Crystal & Symmetry & System & Theory & Remark & Result \\
\hline
Co12Si2Ge4H9N3O24 & Cm & - & ML-HSE06 hybrid DFT & - & estimated band-gap energy 3.40 eV \\
WB contact on Si(110), with Be segregation & - & - & ML-r2SCAN meta-GGA & - & interfacial energy γ 1.36 J/m^2 \\
Zr$_3$Sn$_3$Br$_3$N$_7$ & C2/c & - & ML-HSE06 hybrid DFT & - & estimated band-gap energy 2.23 eV \\
K$_3$TaNb$_2$O$_6$(BO$_3$)$_2$ & Cm & - & ML-r2SCAN+U & - & electron effective mass m* 0.80 mₑ \\
KTl$_7$U$_2$O$_{10}$ & P-6m2 & oxygen vacancy, at the chemical potential limit most favorable to the defect & ML-r2SCAN with HSE06 band edges & further charges may be stable & defect formation energy with E$_F$ halfway between the VBM and CBM 1.11 eV \\
TlBi$_{25}$Se$_{39}$ & P1 & - & ML-r2SCAN+rVV10 & - & modulus of rigidity 15.9 GPa \\
a-HfSiO$_4$–LaRu interface & - & - & ML-r2SCAN meta-GGA & a learned potential made the glass; this method failed a lab check & gate electrode EWF 3.69 eV \\
monolayer α-In2Se3 (octahedral In down) on NbS2 & - & - & ML-r2SCAN+rVV10 with HSE06 band edges & this method failed a lab check & electron injection barrier 0.71 eV \\
amorphous SiO$_2$/HfO$_2$ gate stack with 50% Ba–50% Yb oxide dipole layer & - & - & ML-r2SCAN meta-GGA & a learned potential made the glass; this method failed a lab check; the HfO2 is largely crystalline & shift in threshold voltage -0.917 V \\
AlV3O9 & C2/c & (112) surface, from the bulk band edges & ML-HSE06 hybrid DFT & - & IP 9.74 eV \\
Nb5Se2S2 & C2/m & - & ML-r2SCAN meta-GGA & - & estimated band-gap energy 0.00 eV \\
a-Mg$_{0.8}$Al$_{0.2}$O$_{1.1}$ on Si$_3$Ge & - & - & ML-r2SCAN with hybrid band edges & a learned potential made the glass; this method failed a lab check & conduction-band offset ΔE$_c$ (Mg$_{0.8}$Al$_{0.2}$O$_{1.1}$ minus Si$_3$Ge) 1.76 eV \\
(001)-oriented V$_6$Cu$_7$Al surface & C2/m & - & ML-r2SCAN meta-GGA & - & vacuum work function 4.36 eV \\
Fe2B on AlN(0001) & - & - & ML-r2SCAN meta-GGA & - & interfacial energy γ 3.77 J/m^2 \\
K6OH3 & R-3c & - & ML-HSE06 hybrid DFT & - & estimated band-gap energy 0.00 eV \\
C$_8$H$_{16}$N$_2$S$_4$ & P2$_1$/c & - & ML-r2SCAN+rVV10 & without LO-TO splitting & highest optical phonon frequency at Γ 3306 1/cm \\